Surrogate-model predictions for materials that may not exist.

ML-r2SCAN meta-GGA predicts that SrIn [Pnma] has an elastic constant (C11) of 51 GPa. ML-r2SCAN meta-GGA predicts that Tl2Cu2NpS4 [P6_3/mmc] has a mean field temperature of 101 K. ML-r2SCAN meta-GGA predicts that Y2GeV2 [Cmmm] has a largest spin moment within a sphere of 1.49 μB. ML-r²SCAN and HSE06 predicts that AcY3O6 [C2] has a total infrared intensity of 8632 km/mol. ML-r2SCAN meta-GGA predicts that ScZn14Sn [P4/mmm] has a colour CIELAB (L*) of 90.7. ML-r²SCAN+rVV10 shifted to the HSE06 gap gives Na3Nb2Se11 [P2_1/c] a refractive index at long wavelengths of 2.78. ML-r2SCAN meta-GGA gives Ca11NbAs6O30 [P-3] (absolute temperature 300 K) a median speed (heat carriers) of 2.86 km/s. ML-r2SCAN meta-GGA predicts that Pd6PH2 [P4/mmm] has a states at Fermi level of 0.332 per eV per atom. ML-r²SCAN with HSE06 band edges predicts that MgAg deposited on Cd2SeTe(001) (remark: this method failed a lab check) has a hole barrier of 1.33 eV. ML-HSE06 hybrid DFT gives Se on the As site in CdGaAsSe [R3m] (remark: further charges may be stable) a transition level below conduction band (+1/0) of 0.00 eV. ML-r2SCAN meta-GGA predicts that LaMn2B2C [I4/mmm] has an interband ε2 (0.5 eV) of 34.7. ML-r²SCAN+rVV10 predicts that V2Se3S [P-6m2] has a spin polarisation of current of 17 %.